Estimates for ideal, clean interfaces

Cmcm Pd3S(001) on P6/mmm SrPd5(10-10)
functional: ML-estimated r²SCAN+rVV10
work of interfacial separation: 2.7 J/m²

cubic ruthenium aluminide (100)/cubic TaIr₃(111) interface
functional: ML-estimated r²SCAN+rVV10
work of interfacial separation: 5.26 J/m²

Fm-3m Pt(100) on Pm-3n Mo3Si(110)
functional: ML-estimated r²SCAN+rVV10
work of interfacial separation: 5.5 J/m²

cubic Ta₃Al₂C(110)/rhombohedral barium titanate (112̄0) interface
functional: ML-estimated r²SCAN+rVV10
remark: this method failed a lab check: work of separation
work of interfacial separation: 2.3 J/m²

cubic actinium dihydride (111)/hexagonal PtSn(101̄0) interface
functional: ML-estimated r²SCAN+rVV10
work of interfacial separation: 1.45 J/m²

cubic aluminum(110)/orthorhombic nickel monoboride (111) interface
functional: ML-estimated r²SCAN+rVV10
work of interfacial separation: 2.27 J/m²

rhombohedral Ba₂PCl(101̄4)/tetragonal Sr₄P₂O(001) interface
functional: ML-estimated r²SCAN+rVV10
work of interfacial separation: 1.09 J/m²

hexagonal chromium aluminum carbide (0001)/trigonal Ag₂BaS₂(0001) interface
functional: ML-estimated r²SCAN+rVV10
remark: this method failed a lab check: work of separation
work of interfacial separation: 1.88 J/m²

tetragonal indium(101)/rhombohedral nickel(II) sulfide (101̄1) interface
functional: ML-estimated r²SCAN+rVV10
work of interfacial separation: 1.37 J/m²

tetragonal iron platinum (001)/orthorhombic chromium tetraboride (100) interface
functional: ML-estimated r²SCAN+rVV10
work of interfacial separation: 6.54 J/m²

tetragonal copper aluminum disulfide (110)/cubic cesium tellurium chloride (110) interface
functional: ML-estimated r²SCAN+rVV10
work of interfacial separation: 0.41 J/m²

titanium disilicide (001) (Cmcm)/orthorhombic vanadium monoboride (111) interface
functional: ML-estimated r²SCAN+rVV10
work of interfacial separation: 3.63 J/m²

Fm-3m Al(111) on I4/mmm TiH2(101)
functional: ML-estimated r²SCAN+rVV10
work of interfacial separation: 1.75 J/m²

Zr(0001) on WC-ended W2C(110) (ζ-Fe2N structure)
functional: ML-estimated r²SCAN+rVV10
remark: this method has passed no lab check, and failed one on pairs that react
work of separation (WoS): 5.21 J/m²

hexagonal lithium nitride (101̄0)/hexagonal gallium(II) sulfide (0001) interface
functional: ML-estimated r²SCAN+rVV10
work of interfacial separation: 0.41 J/m²

Pm-3m LaSn3(111) on P63/mmc AuSn(10-10)
functional: ML-estimated r²SCAN+rVV10
work of interfacial separation: 1.27 J/m²

cubic FeNi₃(100)/tetragonal Zr₉S₂(001) interface
functional: ML-estimated r²SCAN+rVV10
work of interfacial separation: 4.2 J/m²

cubic TiIr₃(111)/cubic LaMg₂(111) interface
functional: ML-estimated r²SCAN+rVV10
work of interfacial separation: 3.4 J/m²

Pm-3m HoRh(110) on R-3c RhF3(01-12)
functional: ML-estimated r²SCAN+rVV10
remark: this method failed a lab check: work of separation
work of interfacial separation: 3.83 J/m²

cubic lanthanum monoselenide (100)/tetragonal InGaAs₂(100) [zincblende (110)] interface
functional: ML-estimated r²SCAN+rVV10
remark: this method failed a lab check: work of separation
work of interfacial separation: 1.14 J/m²

Pnma TiB(001) on Pnma BiCuS2(001)
functional: ML-estimated r²SCAN+rVV10
remark: this method failed a lab check: work of separation
work of interfacial separation: 3.28 J/m²

cubic ruthenium aluminide (110)/cubic YPd₃(110) interface
functional: ML-estimated r²SCAN+rVV10
work of interfacial separation: 3.87 J/m²

trigonal barium magnesium niobate (0001)/rhombohedral strontium orthovanadate (0001) interface
functional: ML-estimated r²SCAN+rVV10
work of interfacial separation: 1.99 J/m²

cubic sodium bromide (100)/cubic calcium sulfide (100) interface
functional: ML-estimated r²SCAN+rVV10
work of interfacial separation: 0.74 J/m²

tetragonal Hf₃Si₂(110)/cubic SrPd₂(111) interface
functional: ML-estimated r²SCAN+rVV10
work of interfacial separation: 2.84 J/m²

hexagonal AuSn(101̄1)/tetragonal magnesium fluoride (100) interface
functional: ML-estimated r²SCAN+rVV10
remark: this method failed a lab check: work of separation
work of interfacial separation: 0.31 J/m²

tetragonal tantalum dioxide (100)/tetragonal Ti₃Ge(101) interface
functional: ML-estimated r²SCAN+rVV10
work of interfacial separation: 2.68 J/m²

cubic copper(110)/orthorhombic scandium aluminate (001) interface
functional: ML-estimated r²SCAN+rVV10
remark: this method failed a lab check: work of separation
work of interfacial separation: 1.31 J/m²

orthorhombic YGe₃(021)/monoclinic Nb₆C₅(111̄) interface
functional: ML-estimated r²SCAN+rVV10
work of interfacial separation: 2.8 J/m²

P63/mmc Co(0001) on I-42d MgGeP2(110)
functional: ML-estimated r²SCAN+rVV10
remark: this method failed a lab check: work of separation
work of interfacial separation: 2.52 J/m²

cubic platinum(111)/cubic cuprous oxide (110) interface
functional: ML-estimated r²SCAN+rVV10
remark: this method failed a lab check: work of separation
work of interfacial separation: 2.28 J/m²

Fm-3m ZrB12(110) on R-3m Ca2PI(10-14)
functional: ML-estimated r²SCAN+rVV10
remark: this method failed a lab check: work of separation
work of interfacial separation: 1.5 J/m²